Li4CoPdO6 (C2)
functional: ML-r2SCAN+U
m_h: 3.6 mₑ

Ba6Y2W3O18 (R-3m)
functional: ML-r2SCAN meta-GGA
m_h: 4.0 mₑ

SnTe2Se3S3 (P1)
functional: ML-r2SCAN+rVV10
m_h: 0.79 mₑ

Zn2GaV3O11 (P-1)
functional: ML-r2SCAN+U
m_h: 5.6 mₑ

SrCaSc₂O₅ (Cmcm)
functional: ML-r2SCAN meta-GGA
m_h: 1.95 mₑ

La₂TaGa₃W₂O₁₆ (P4₂/mcm)
functional: ML-r2SCAN meta-GGA
m_h: 2.55 mₑ

Li₅ZrAgS₅ (P3̄1m)
functional: ML-r2SCAN+rVV10
m_h: 0.75 mₑ

CsZn2AlS4 (I-42m)
functional: ML-r2SCAN meta-GGA
m_h: 1.40 mₑ